Approximate values from a learned model (not first-principles results)

Mo2NbScV2 [P3m1] by ML-r²SCAN => plasma energy 3.13 eV
Rb4P2Se6·6H2O [P2_1/c] by ML-r²SCAN => rigidity modulus 7.1 GPa
glassy Ta0.72La0.28O2.22 by ML-r2SCAN+rVV10 (remark: a learned potential made the glass) => energy of formation ΔEf -3.26 eV atom⁻¹
CdF6NaSc [P4_2nm] by ML-HSE => estimated VBM–CBM gap 7.49 eV
glassy Sb16Se84 by ML-r2SCAN+rVV10 (remark: a learned potential made the glass) => Young modulus 14.6 GPa
Cs4PdGe2S8 [P-1] by ML-r2SCAN+rVV10 => formation energy from the elements -0.96 eV atom⁻¹
tetragonal SnO(001) on cubic MgAl2O4(110) by ML-r2SCAN+rVV10 (remark: this method failed a lab check) => work of separation per unit area 0.48 J/m²
glassy Zr0.54Nb0.28La0.18O2.05 by ML-r²SCAN (remark: a learned potential made the glass) => εs 23.9
MgCd2ZnSe4 [I-42m] by ML-r2SCAN+rVV10 => rigidity modulus 17.4 GPa
junction between β-AlGaO3 and β-AlIn0.25Ga0.75O3, (010) orientation, at the in-plane lattice constant of β-In0.25Ga1.75O3 by an ML model of a dielectric-dependent hybrid+SOC (remark: this method failed a lab check) => Ev(β-AlGaO3) - Ev(β-AlIn0.25Ga0.75O3) 0.09 eV
F7Hg2Rb2 [Cmcm] by ML-r2SCAN+rVV10 => estimated VBM–CBM gap 0.00 eV
CdIn2Se6Zn2 [Pc] by ML-r2SCAN+rVV10 => bulk modulus B 43.7 GPa
junction between In0.3125Ga0.6875As and In0.625Ga0.375As0.5P0.5, (110) orientation, at the in-plane lattice constant of In0.5Ga0.5As by ML-HSE06+SOC (remark: this method failed a lab check) => Ev(In0.3125Ga0.6875As) - Ev(In0.625Ga0.375As0.5P0.5) 0.22 eV
AlGa2Y2 [P4/mbm] by ML-r²SCAN => plasma energy 3.53 eV
TiRe on β-Ga2O3(001) by ML-r2SCAN with HSE06 band edges (remark: this method failed a lab check) => electron barrier height -0.11 eV
Ba3SrNd2Cu6O13 [P-62m] by ML-r²SCAN => rigidity modulus 49 GPa
Co10Ge6P [P-31m], (10-11) face by ML-r²SCAN => WF 4.66 eV
CdO40Si7Zn16 [Cm] by ML-r²SCAN => rigidity modulus 29.7 GPa
Pa2Pb4Rb3S12Tl3 [P2] by ML-r2SCAN+rVV10 => bulk modulus B 34.3 GPa
Cu2GeHgS4 [Pmn2_1], lanthanum dopant on a mercury site, growth conditions most conducive to defect formation by ML-r2SCAN with HSE06 band edges (remark: further charges may be stable) => defect formation energy at mid-gap 1.33 eV
Y(0001)–GaTe monolayer interface by ML-r2SCAN+rVV10 => unrelaxed separation energy per unit area 3.02 J/m²
trigonal Ag2F(10-10) on cubic HfMo2(100), fit 2 by ML-r2SCAN+rVV10 (remark: this method failed a lab check) => work of separation per unit area 3.88 J/m²
monolayer ZrSe2 on ZrN(100) by ML-r2SCAN+rVV10 => unrelaxed separation energy per unit area 1.64 J/m²
Be7PdRu7F44 [C2] by ML-r²SCAN (remark: without LO-TO splitting) => maximum zone-center phonon frequency (no LO-TO splitting) 913 cm^-1
Ba3O9Sb2Sr [P6_3/mmc], (10-12) face, from the bulk band edges by ML-HSE => IP 6.39 eV
Y3Ni2Si2N3 [I4/mmm], neutral N vacancy, N-rich by ML-r²SCAN => formation energy E_f 3.09 eV
SrMg5P4 [P21/c] by ML-r²SCAN => formation energy from the elements -0.95 eV atom⁻¹
BaCa2F8 [C2] by ML-HSE => estimated VBM–CBM gap 2.90 eV
Pt3ZnSi2 [P-6] by ML-HSE => estimated VBM–CBM gap 0.00 eV
Al3As7Pt7Sc7 [Cmmm] by ML-r²SCAN => plasma energy 2.56 eV
barium hydride fluoride [P4/nmm] by ML-HSE => high-frequency dielectric constant 2.90
Be4O8SiSn [I-42d] by ML-HSE => high-frequency dielectric constant 3.10